Surrogate-model predictions (not first-principles results):

Fm-3m InTe(100) on Pm-3m ZrRu(111) by ML-r²SCAN+rVV10 (remark: this method failed a lab check) -> W_sep 2.88 J/m²